Learned estimates of DFT results for real and hypothetical materials:

ML-r2SCAN+rVV10 gives non-crystalline Al0.52Si0.14H0.34 (2.129 g/cc) (remark: a learned potential made the glass) a Young's modulus (Y) of 84 GPa.

ML-r2SCAN+rVV10 predicts that non-crystalline Ga0.29Si0.24Te0.47 (remark: a learned potential made the glass) has a Young's modulus (Y) of 36.6 GPa.

ML-r2SCAN+rVV10 predicts that non-crystalline Si–N (81 at.% Si and 19 at.% N, 2.263 g/cc) (remark: a learned potential made the glass) has a Young's modulus (Y) of 121 GPa.

ML-r2SCAN+rVV10 gives amorphous Si91Zn9 oxide (remark: a learned potential made the glass) a Young's modulus (Y) of 64 GPa.

ML-r2SCAN+rVV10 gives amorphous Cr37Al30Sn26Ge7 oxide (remark: a learned potential made the glass) a Young's modulus (Y) of 92 GPa.

ML-r2SCAN+rVV10 predicts that amorphous Ta–Ca–Ga–O (24.4 at.% Ta, 3.4 at.% Ca, 3.1 at.% Ga and 69.1 at.% O) (remark: a learned potential made the glass) has a Young's modulus (Y) of 88 GPa.

ML-r2SCAN predicts that a-Mg–La (70 at.% Mg and 30 at.% La) (remark: a learned potential made the glass; the modulus is about 15% above a fully relaxed glass's) has a Young's modulus (Y) of 35.9 GPa.

ML-r2SCAN+rVV10 gives amorphous Ge29As42Se29 (remark: a learned potential made the glass) a Young's modulus (Y) of 30.4 GPa.

ML-r2SCAN+rVV10 gives non-crystalline Zr0.8Hf0.2Ox (remark: a learned potential made the glass) a Young's modulus (Y) of 142 GPa.

ML-r2SCAN+rVV10 gives non-crystalline Al0.65W0.24Sr0.11O1.805 (remark: a learned potential made the glass) a Young's modulus (Y) of 85 GPa.

ML-r2SCAN+rVV10 predicts that amorphous Hf59Y26Ti15 oxide (remark: a learned potential made the glass) has a Young's modulus (Y) of 136 GPa.

ML-r2SCAN+rVV10 gives non-crystalline Nb0.49Zr0.41Hf0.1O2.245 (remark: a learned potential made the glass) a Young's modulus (Y) of 104 GPa.

ML-r2SCAN+rVV10 predicts that non-crystalline Hf0.69H0.31 (1.873 g/cc) (remark: a learned potential made the glass) has a Young's modulus (Y) of 98 GPa.

ML-r2SCAN predicts that a-Co0.89Hf0.07W0.04 (remark: a learned potential made the glass; the modulus is about 15% above a fully relaxed glass's) has a Young's modulus (Y) of 160 GPa.

ML-r2SCAN+rVV10 predicts that amorphous Si56Zn24Al11B9 oxide (remark: a learned potential made the glass) has a Young's modulus (Y) of 64 GPa.

ML-r2SCAN gives amorphous Fe55B35Si10 (remark: a learned potential made the glass; the modulus is about 15% above a fully relaxed glass's) a Young's modulus (Y) of 217 GPa.

ML-r2SCAN+rVV10 predicts that non-crystalline HfBaLaOxNy (Hf:Ba:La = 75:18:7, O:N = 84:16) (remark: a learned potential made the glass) has a Young's modulus (Y) of 108 GPa.

ML-r2SCAN predicts that amorphous Co64B28P8 (remark: a learned potential made the glass; the modulus is about 15% above a fully relaxed glass's) has a Young's modulus (Y) of 201 GPa.

ML-r2SCAN+rVV10 predicts that non-crystalline Y0.59La0.22Ta0.19O1.69 (remark: a learned potential made the glass) has a Young's modulus (Y) of 103 GPa.

ML-r2SCAN+rVV10 predicts that amorphous Si83B17 oxynitride with 37% N (remark: a learned potential made the glass) has a Young's modulus (Y) of 115 GPa.

ML-r2SCAN+rVV10 gives non-crystalline Al0.09Ge0.3Sb0.31Te0.3 (remark: a learned potential made the glass) a Young's modulus (Y) of 36.0 GPa.

ML-r2SCAN+rVV10 gives non-crystalline Si0.49P0.3B0.15Ge0.06O2.075 (remark: a learned potential made the glass) a Young's modulus (Y) of 54 GPa.

ML-r2SCAN+rVV10 gives non-crystalline In0.62Mg0.28Al0.1O1.36 (remark: a learned potential made the glass) a Young's modulus (Y) of 115 GPa.

ML-r2SCAN+rVV10 gives amorphous Sb51La24Te25 (remark: a learned potential made the glass) a Young's modulus (Y) of 36.8 GPa.

ML-r2SCAN+rVV10 predicts that non-crystalline Zn0.68Ti0.14Sn0.12Ga0.06O1.29 (remark: a learned potential made the glass) has a Young's modulus (Y) of 104 GPa.

ML-r2SCAN gives amorphous W60Zr40 (remark: a learned potential made the glass; the modulus is about 15% above a fully relaxed glass's) a Young's modulus (Y) of 124 GPa.

ML-r2SCAN+rVV10 gives non-crystalline Ta0.47Ti0.46Nb0.07O2.27 (remark: a learned potential made the glass) a Young's modulus (Y) of 99 GPa.

ML-r2SCAN gives a-Fe0.66Ni0.22Hf0.12 (remark: a learned potential made the glass; the modulus is about 15% above a fully relaxed glass's) a Young's modulus (Y) of 136 GPa.

ML-r2SCAN+rVV10 predicts that non-crystalline Zr0.51Ge0.31Ta0.18O2.09 (remark: a learned potential made the glass) has a Young's modulus (Y) of 103 GPa.

ML-r2SCAN+rVV10 predicts that non-crystalline AlScSiOxNy (Al:Sc:Si = 63:23:14, O:N = 46:54) (remark: a learned potential made the glass) has a Young's modulus (Y) of 178 GPa.

ML-r2SCAN+rVV10 gives non-crystalline Ta0.69Mg0.17Zr0.14O2.175 (remark: a learned potential made the glass) a Young's modulus (Y) of 103 GPa.

ML-r2SCAN+rVV10 gives amorphous In60Ta22Ga18 oxide (remark: a learned potential made the glass) a Young's modulus (Y) of 106 GPa.